At the ML-r²SCAN level, KNa₃Ir₃RhSe₈ (Fd3̄m) shows a heat of formation of -0.74 eV per atom.